# Surrogate-model predictions for known or invented materials (not first-principles results)

We ran ML-r2SCAN on the amorphous SiO₂/HfO₂ interface modified by an oxide layer of 75 at.% Eu and 25 at.% Nb on a cation basis (remark: a learned potential made the glass; this method failed a lab check; the HfO2 is largely crystalline) and found that its threshold shift is -0.315 V.
We ran ML-r2SCAN on the amorphous SiO₂/HfO₂ interface modified by an oxide layer of 75 at.% Po and 25 at.% B on a cation basis (remark: a learned potential made the glass; this method failed a lab check; the HfO2 is largely crystalline) and found that its threshold shift is -0.895 V.
We ran ML-r2SCAN on the amorphous SiO₂/HfO₂ interface modified by an oxide layer of 75 at.% Lu and 25 at.% Bi on a cation basis (remark: a learned potential made the glass; this method failed a lab check; the HfO2 is largely crystalline) and found that its threshold shift is -0.414 V.
We ran ML-r2SCAN on the amorphous SiO₂/HfO₂ interface modified by an oxide layer of 75 at.% Be and 25 at.% Ba on a cation basis (remark: a learned potential made the glass; this method failed a lab check; the HfO2 is largely crystalline) and found that its threshold shift is -0.417 V.
We ran ML-r2SCAN on the amorphous SiO₂/HfO₂ interface modified by an oxide layer of 75 at.% Nb and 25 at.% La on a cation basis (remark: a learned potential made the glass; this method failed a lab check; the HfO2 is largely crystalline) and found that its threshold shift is -0.280 V.
We ran ML-r2SCAN on the amorphous SiO₂/HfO₂ interface modified by an oxide layer of 75 at.% Ba and 25 at.% Nd on a cation basis (remark: a learned potential made the glass; this method failed a lab check; the HfO2 is largely crystalline) and found that its threshold shift is -1.200 V.
When the amorphous SiO₂/HfO₂ interface modified by an oxide layer of 75 at.% Rb and 25 at.% Nb on a cation basis is calculated with ML-r2SCAN (remark: a learned potential made the glass; this method failed a lab check; the HfO2 is largely crystalline), the threshold shift is -1.645 V.
When amorphous SiO2/HfO2 with an oxide layer of 75% Cs and 25% Tc is calculated with ML-r2SCAN (remark: a learned potential made the glass; this method failed a lab check; the HfO2 is largely crystalline), the threshold shift is -1.576 V.
We ran ML-r2SCAN on the amorphous SiO₂/HfO₂ interface modified by an oxide layer of 75 at.% Pb and 25 at.% Ta on a cation basis (remark: a learned potential made the glass; this method failed a lab check; the HfO2 is largely crystalline) and found that its threshold shift is -0.729 V.
We ran ML-r2SCAN on amorphous SiO2/HfO2 with an oxide layer of 50% Ca and 50% Lu (remark: a learned potential made the glass; this method failed a lab check; the HfO2 is largely crystalline) and found that its threshold shift is -0.593 V.
We ran ML-r2SCAN on amorphous SiO₂/HfO₂ with a mixed-oxide dipole layer (50% Mg, 50% Sr, 10.9×10¹⁴ cations/cm²) (remark: a learned potential made the glass; this method failed a lab check; the HfO2 is largely crystalline) and found that its threshold shift is -0.820 V.
When amorphous SiO₂/HfO₂ with a mixed-oxide dipole layer (50% Cs, 50% Li, 3.6×10¹⁴ cations/cm²) is calculated with ML-r2SCAN (remark: a learned potential made the glass; this method failed a lab check; the HfO2 is largely crystalline), the threshold shift is -1.761 V.
We ran ML-r2SCAN on amorphous SiO2/HfO2 with an oxide layer of Y (remark: a learned potential made the glass; this method failed a lab check; the HfO2 is largely crystalline) and found that its threshold shift is -0.389 V.
We ran ML-r2SCAN on the amorphous SiO₂/HfO₂ interface modified by an oxide layer of 50 at.% Al and 50 at.% Ga on a cation basis (remark: a learned potential made the glass; this method failed a lab check; the HfO2 is largely crystalline) and found that its threshold shift is 0.166 V.
We ran ML-r2SCAN on amorphous SiO2/HfO2 with an oxide layer of 50% Nb and 50% Zr (remark: a learned potential made the glass; this method failed a lab check; the HfO2 is largely crystalline) and found that its threshold shift is -0.114 V.
We ran ML-r2SCAN on amorphous SiO2/HfO2 with an oxide layer of 75% Ba and 25% C (remark: a learned potential made the glass; this method failed a lab check; the HfO2 is largely crystalline) and found that its threshold shift is -1.288 V.
When the amorphous SiO₂/HfO₂ interface modified by an oxide layer of 50 at.% Nd and 50 at.% Tl on a cation basis is calculated with ML-r2SCAN (remark: a learned potential made the glass; this method failed a lab check; the HfO2 is largely crystalline), the threshold shift is -0.870 V.
We ran ML-r2SCAN on the amorphous SiO₂/HfO₂ interface modified by an oxide layer of 50 at.% Sr and 50 at.% P on a cation basis (remark: a learned potential made the glass; this method failed a lab check; the HfO2 is largely crystalline) and found that its threshold shift is -0.680 V.
We ran ML-r2SCAN on the amorphous SiO₂/HfO₂ interface modified by an oxide layer of 75 at.% Ge and 25 at.% Li on a cation basis (remark: a learned potential made the glass; this method failed a lab check; the HfO2 is largely crystalline) and found that its threshold shift is -0.387 V.
We ran ML-r2SCAN on the amorphous SiO₂/HfO₂ interface modified by an oxide layer of 75 at.% Zr and 25 at.% P on a cation basis (remark: a learned potential made the glass; this method failed a lab check; the HfO2 is largely crystalline) and found that its threshold shift is -0.179 V.
When the amorphous SiO₂/HfO₂ interface modified by an oxide layer of 75 at.% Sn and 25 at.% Gd on a cation basis is calculated with ML-r2SCAN (remark: a learned potential made the glass; this method failed a lab check; the HfO2 is largely crystalline), the threshold shift is -0.120 V.
We ran ML-r2SCAN on the amorphous SiO₂/HfO₂ interface modified by an oxide layer of 75 at.% Th and 25 at.% Ac on a cation basis (remark: a learned potential made the glass; this method failed a lab check; the HfO2 is largely crystalline) and found that its threshold shift is -0.461 V.
When the amorphous SiO₂/HfO₂ interface modified by an oxide layer of 50 at.% Ba and 50 at.% Mo on a cation basis is calculated with ML-r2SCAN (remark: a learned potential made the glass; this method failed a lab check; the HfO2 is largely crystalline), the threshold shift is -0.851 V.
When amorphous SiO2/HfO2 with an oxide layer of 75% Ba and 25% Sr is calculated with ML-r2SCAN (remark: a learned potential made the glass; this method failed a lab check; the HfO2 is largely crystalline), the threshold shift is -1.325 V.
When the amorphous SiO₂/HfO₂ interface modified by an oxide layer of 75 at.% Sm and 25 at.% Y on a cation basis is calculated with ML-r2SCAN (remark: a learned potential made the glass; this method failed a lab check; the HfO2 is largely crystalline), the threshold shift is -0.477 V.
We ran ML-r2SCAN on the amorphous SiO₂/HfO₂ interface modified by an oxide layer of 75 at.% Dy and 25 at.% Po on a cation basis (remark: a learned potential made the glass; this method failed a lab check; the HfO2 is largely crystalline) and found that its threshold shift is -0.684 V.
We ran ML-r2SCAN on the amorphous SiO₂/HfO₂ interface modified by an oxide layer of 75 at.% Zr and 25 at.% Sn on a cation basis (remark: a learned potential made the glass; this method failed a lab check; the HfO2 is largely crystalline) and found that its threshold shift is -0.140 V.
When the amorphous SiO₂/HfO₂ interface modified by an oxide layer of 75 at.% Sn and 25 at.% B on a cation basis is calculated with ML-r2SCAN (remark: a learned potential made the glass; this method failed a lab check; the HfO2 is largely crystalline), the threshold shift is -0.041 V.
When the amorphous SiO₂/HfO₂ interface modified by an oxide layer of 75 at.% Ta and 25 at.% Tl on a cation basis is calculated with ML-r2SCAN (remark: a learned potential made the glass; this method failed a lab check; the HfO2 is largely crystalline), the threshold shift is -0.452 V.
When the amorphous SiO₂/HfO₂ interface modified by an oxide layer of 50 at.% Ca and 50 at.% Pb on a cation basis is calculated with ML-r2SCAN (remark: a learned potential made the glass; this method failed a lab check; the HfO2 is largely crystalline), the threshold shift is -0.888 V.
When the amorphous SiO₂/HfO₂ interface modified by an oxide layer of 75 at.% Lu and 25 at.% Ca on a cation basis is calculated with ML-r2SCAN (remark: a learned potential made the glass; this method failed a lab check; the HfO2 is largely crystalline), the threshold shift is -0.420 V.
When the amorphous SiO₂/HfO₂ interface modified by an oxide layer of 50 at.% Rb and 50 at.% Ta on a cation basis is calculated with ML-r2SCAN (remark: a learned potential made the glass; this method failed a lab check; the HfO2 is largely crystalline), the threshold shift is -1.183 V.